None of the values below was calculated or measured; each is a machine-learned estimate of what the named method would yield. Some random noise has been added.

Within ML-estimated DFT (r2SCAN), the dopant segregation energy (best interface site relative to the semiconductor interior, negative if the interface is preferred) for rhodium (fcc) on silicon(100) with the Te_Si substitutional defect at the interface (remark: an idealized interface) comes to about -1.38 eV.
In the case of Be on Zn's site next to interstitial Zn in ZnTe (F-43m), the binding energy (positive if they attract) (between neutral defects) from ML-estimated hybrid DFT (HSE06) is about 0.6 eV.
Here the interfacial segregation energy (energy at the preferred interface site, taking the semiconductor interior as zero) for one tantalum atom in an interstitial position located at the silicon(100)/a-AlO₁.₂₉N₀.₁₄ boundary (remark: an idealized interface; a learned potential made the glass) is given by ML-estimated DFT (r2SCAN) as -0.2 eV.
We report the ML-estimated hybrid DFT (HSE06) binding energy (positive if they attract) (between neutral defects) for the Sc_Ge–O_Ge pair in zinc-blende SiGe (alloy in an ordered configuration) as about 3.3 eV.
ML-estimated hybrid DFT (HSE06) | niobium at an interstitial site held at the vacancy-dopant cluster N4V in diamond cubic Si | interstitial trapping energy (energy before capture minus energy after, neutral charge states throughout) | 0.0 eV
We report the ML-estimated hybrid DFT (HSE06) binding energy (positive if they attract) (between neutral defects) for the Mn–Ag complex (Mn_i–Ag_i) in diamond-cubic germanium (Fd-3m) as 0.7 eV.
The ML-estimated r²SCAN+rVV10 interfacial work of separation for an interface holding 7.1e14 nitrogen atoms per square centimetre between antimony(0001) and Ta-terminated ditantalum nitride (101̄1) (remark: this method has passed no lab check, and failed one on pairs that react) is about 0.51 J/m².
For a dopant-vacancy complex of composition Mg3V in diamond-cubic germanium with the chromium interstitial attached, the capture energy (drop in energy on adding one neutral interstitial to the neutral cluster) expected from ML-estimated hybrid DFT (HSE06) is 2.6 eV.
Applied to the antimony-on-Si substitution in the interfacial region of a-Al₂Ti₂O₇/silicon(100) (remark: an idealized interface; a learned potential made the glass), ML-estimated DFT (r2SCAN) gives the solute segregation energy (energy with the dopant at its preferred interface site less that with it in the semiconductor) as about -0.4 eV.
The short answer is that the ML-estimated r²SCAN+rVV10 work of separation after relaxation for the tantalum(110)/yttrium tantalate (010) interface with fluorine at an areal density of 7.5 nm^-2 (remark: this method failed a lab check: a work of adhesion's change between two substrates) is 1.20 J/m².
According to ML-estimated DFT (r2SCAN), the interfacial work of separation (both surfaces relaxed, impurity retained by the one that binds it more strongly) for the palladium(001)/ditungsten carbide (111) boundary decorated with fluorine at 7.1 atoms per nm² (remark: not checked against measurements) equals about 0.8 J/m².
Q: What is the ML-estimated DFT (r2SCAN) separation energy per unit area (after relaxation, impurity kept on the side that minimizes the energy) for the platinum(111)/polar orthorhombic hafnia-type zirconia(210) boundary decorated with chlorine at 1/4 monolayer coverage (remark: not checked against measurements)? A: about 0.2 J/m².
